Neural-network predictions for possibly hypothetical materials (not calculations)

At the ML-r²SCAN+rVV10 with HSE06 band edges level, WSSe monolayer (Se side down)/Ta(110) (remark: this method failed a lab check) shows an electron barrier of 0.94 eV.
At the ML-r²SCAN level, Hf<sub>6</sub>Zr<sub>3</sub>Mn<sub>8</sub>As<sub>9</sub> (P6<sub>3</sub>mc, #186) shows a bulk modulus of 115 GPa.
According to ML-r²SCAN+rVV10 with HSE06 band edges, CuZn(110) on a PbO(001) substrate has an electron barrier of 1.03 eV.
According to ML-HSE06 + SOC, the AlAs<sub>1−x</sub>P<sub>x</sub> (x = 0.3125)/AlP heterojunction, coherently strained to (001)-oriented InAs (remark: this method failed a lab check) has a hole barrier from the first layer into the second of 0.15 eV.
According to an ML model of a dielectric-dependent hybrid + SOC, the β-(In<sub>x</sub>Ga<sub>1−x</sub>)<sub>2</sub>O<sub>3</sub> (x = 0.25)/β-AlGaO<sub>3</sub> heterojunction, coherently strained to (−201)-oriented β-Ga<sub>2</sub>O<sub>3</sub> (remark: this method failed a lab check) has an electron barrier from the first layer into the second of 1.02 eV.
According to ML-r²SCAN, Cs<sub>3</sub>Hf<sub>6</sub>Ru<sub>2</sub>C<sub>6</sub>O<sub>10</sub> (C222, #21) has a bulk modulus of 71 GPa.
According to ML-r²SCAN+rVV10, Fm-3m SrS(100) on C2/m As2Te3(201) (remark: this method failed a lab check) has a work of separation of 0.28 J/m².
According to ML-r²SCAN, TiVGeSi3 (P3112) has a formation energy of -0.42 eV per atom.
At the ML-r²SCAN+rVV10 level, the neutral tellurium vacancy in Cu<sub>2</sub>CdSiTe<sub>4</sub> (I-42m, #121) (Te-rich conditions) shows a formation energy of 2.42 eV.
At the ML-r²SCAN+rVV10 level, a Zn<sub>8</sub>B<sub>12</sub>O<sub>25</sub>(2 4 -3) slab (Cm, #8) (from the bulk band edges) shows an ionization potential of 6.70 eV.
According to ML-r²SCAN+rVV10 with HSE06 band edges, phosphorene monolayer/VSe<sub>2</sub> (remark: this method failed a lab check) has an electron barrier of 1.17 eV.
According to ML-r²SCAN with HSE06 band edges, the Zr<sub>2</sub>Cu/AlGaAs<sub>2</sub>(110) metal-semiconductor junction (remark: this method failed a lab check) has an electron barrier of 0.71 eV.
At the ML-r²SCAN level, ordered CuAlSe<sub>1.5</sub>Te<sub>0.5</sub> (C2, #5) shows a shear modulus of 29.7 GPa.
At the ML-r²SCANh level, Cs<sub>3</sub>OCl (Pm-3m, #221) (remark: without LO-TO splitting) shows a highest zone-center phonon frequency of 205 cm⁻¹.
According to ML-PBEsol + SOC, PrRhIn<sub>4</sub> (Cmcm, #63) has a resistivity at 300 K of 26.4 μΩ cm.
At the ML-QSGW level, Cs8As2Se (Immm) shows a predicted band gap of 1.81 eV.
According to ML-r²SCAN+rVV10, amorphous Y<sub>0.79</sub>La<sub>0.12</sub>Sc<sub>0.09</sub>O<sub>x</sub>N<sub>y</sub> (N/(N+O) = 0.77) (remark: a learned potential made the glass) has a formation energy of -2.13 eV/atom.
According to ML-r²SCAN+rVV10, amorphous Te<sub>43</sub>Ge<sub>33</sub>S<sub>24</sub> (remark: a learned potential made the glass) has a Young's modulus of 21.3 GPa.
At the ML model of a dielectric-dependent hybrid + SOC level, the KTa<sub>x</sub>Nb<sub>1−x</sub>O<sub>3</sub> (x = 0.5)/LaAl<sub>x</sub>Ga<sub>1−x</sub>O<sub>3</sub> (x = 0.5) heterojunction, coherently strained to (001)-oriented SrSn<sub>0.75</sub>Ti<sub>0.25</sub>O<sub>3</sub> (remark: this method failed a lab check) shows an electron barrier from the first layer into the second of 2.20 eV.
At the ML-r²SCAN+rVV10 level, the dilute limit of As doping in bismuth-II shows a heat of solution from its element of 0.22 eV.
At the ML-r²SCAN+rVV10 level, Ca2CdPbCl8 (P2/m) shows a hole mass of 1.54 m_e.
According to ML-r²SCAN+rVV10 with HSE06 band edges, MoSSe monolayer (Se side down)/Cd(10-10) (remark: this method failed a lab check) has an electron barrier of 0.68 eV.
At the ML-r²SCAN+rVV10 level, V(110) on a quartz-structured GeO<sub>2</sub>(0001) substrate (remark: this method failed a lab check) shows a work of separation of 3.55 J/m².
At the ML-r²SCAN+rVV10 level, Ba<sub>3</sub>InAg (Pm, #6) shows a formation energy of -0.30 eV per atom.
According to ML-r²SCAN, the neutral lead vacancy in Ce<sub>2</sub>Pd<sub>2</sub>Pb (P4/mbm, #127) (Pb-rich conditions) has a formation energy of 2.25 eV.
At the ML-HSE level, an aluminum-on-zinc substitution in Sc<sub>2</sub>ZnSe<sub>4</sub> (Fd-3m, #227) (remark: further charges may be stable) shows a transition level above valence band (+1/0) of 1.15 eV.
At the ML-HSE level, a SnWO<sub>3</sub>(1 -1 0) slab (P-1, #2) (from the bulk band edges) shows an ionization potential of 4.85 eV.
At the ML-r²SCAN with hybrid band edges level, amorphous TiO2 on monolayer MoSe2 (remark: a learned potential made the glass; this method failed a lab check) shows an electron barrier of -0.04 eV.
According to ML-r²SCAN, Ni<sub>2</sub>ZnIn<sub>2</sub> (P4/mbm, #127) has a plasma frequency of 5.15 eV.
At the ML-r²SCAN level, the neutral scandium vacancy in ScMnZn<sub>4</sub> (F-43m, #216) (Sc-rich conditions) shows a formation energy of 2.34 eV.
According to ML-HSE, the (2-1-13) surface of Ag6TeO6 (R-3) (from the bulk band edges) has an ionization potential of 6.38 eV.
At the ML-r²SCAN level, Co<sub>5</sub>Te<sub>5</sub>As<sub>2</sub>P<sub>3</sub> (P3, #143) shows a mean linear thermal expansion at 300 K of 9.7 ppm/K.